{"compound": "Fddd TiSi2(001) on I4/mcm Cr5B3(112)", "method": "ML-r2SCAN+rVV10", "remark": "this method failed a lab check", "work of separation W_sep [J/m²]": 4.93}
{"compound": "amorphous Ta₂O₅-SnO₂-Al₂O₃ (28.3 mol% Ta₂O₅ and 16.7 mol% Al₂O₃, balance SnO₂)", "method": "ML-r2SCAN+rVV10", "remark": "a learned potential made the glass", "ΔE_form [eV atom⁻¹]": -2.58}
{"compound": "RuSiO4", "space_group": "P21/c", "method": "ML-DFT-r2SCAN", "bulk modulus [GPa]": 257}
{"compound": "Mn9CuSi3Te9", "space_group": "C2/m", "method": "ML-r2SCAN+rVV10", "shear modulus μ [GPa]": 17.2}
{"compound": "WOSe", "space_group": "C2/m", "system": "for T = 300 K", "method": "ML-r2SCAN+rVV10", "isotopically pure lattice thermal conductivity [W/(m K)]": 30.0}
{"compound": "amorphous Si30As11S44Se15", "method": "an ML model of a learned potential", "density [g/cc]": 2.22}
{"compound": "ordered Ga₁.₅Al₀.₅O₃", "space_group": "Ia3̄", "system": "Mg(Al)", "method": "an ML model of the study of a defect (r2SCAN, against HSE06's band edges, with one trapped carrier's self-interaction removed)", "remark": "further charges may be stable", "defect formation energy at mid-gap under the most favorable growth conditions [eV]": 0.74}
{"compound": "GeSe₂ (germanium(IV) selenide)", "space_group": "Ibam", "system": "(110) surface", "method": "ML-r2SCAN+rVV10", "specific surface energy [J/m²]": 0.12}